Surrogate-model predictions

formula  theory  remark  separation work [J m-2]
Zr5Te4(110) deposited on KLaS2(10-14)  ML-estimated r2SCAN+rVV10  this method failed a lab check: work of separation  0.53